A fitted model's guesses (not calculations).

## rhombohedral Ca3Mg8CuAg2Pd5Au2 (R3m)
ML-DFT-r2SCAN results
shear modulus: 24 GPa

## tetragonal DyCu2Al2 (I4/mmm), (001)-oriented surface
ML-DFT-r2SCAN results
surface energy: 1.7 J/m2

## TiAl3 (112) on top of CuPN2 (100)
ML-r²SCAN+rVV10 with HSE06 band edges results
remark: this method failed a lab check
electron barrier: 2.0 eV

## Ti3Cu4 on 6H-SiC(0001)
ML-DFT-r2SCAN results
interface energy: 1.1 J/m²

## a-S-Sb-Te-Ge (14 at.% Sb, 9 at.% Te and 9 at.% Ge, balance S)
ML-r²SCAN+rVV10 results
remark: a learned potential made the glass
Young's modulus: 16 GPa

## amorphous aluminum lanthanum silicon oxide (Al0.61La0.22Si0.17O1.585)
ML-DFT-r2SCAN results
remark: a learned potential made the glass
static dielectric constant: 11

## In0.8125Al0.1875As/In0.5Al0.4375Ga0.0625As0.875Sb0.125 on InP(001)
ML-HSE06 + spin-orbit coupling results
remark: this method failed a lab check
hole barrier from the first layer into the second: 0.0 eV

## Ca3Al3NbSi2O14 (P321), W on Nb's site
ML-r²SCAN with HSE06 band edges results
remark: further charges may be stable
transition level above valence band (0/-1): 4.9 eV

## tetragonal Be2Al2PN5 (P4_1)
ML-DFT-r2SCAN results
energy of formation: -1.3 eV/atom

## monoclinic KGaTe2 (C2/c), Nd dopant on a K site
ML-r²SCAN+rVV10 with HSE06 band edges results
remark: further charges may be stable; 4f levels left out
transition level above valence band (0/-1): 1.9 eV

## MnV(P2O7)2 (P1)
ML-r²SCAN+U results
energy of formation: -2.3 eV/atom

## triclinic Cs3Li21Cr8F48 (P-1)
ML-DFT-HSE06 results
predicted band gap: 5.4 eV

## trigonal LaV5C3 (P31m)
ML-DFT-r2SCAN results
bulk modulus: 168 GPa

## amorphous Si59Mg27Al7Ti7 oxynitride with 5% N
ML-DFT-r2SCAN results
remark: a learned potential made the glass
formation energy: -2.8 eV/atom

## rhombohedral Th3PN3 (R-3), neutral vacancy on the N sublattice, in the nitrogen-rich limit
ML-DFT-r2SCAN results
defect formation energy: 3.4 eV

## a-Mg26.4La18.3Ti3.4O34.8N17.1
ML-DFT-r2SCAN results
remark: a learned potential made the glass
predicted gap with tail states: 2.4 eV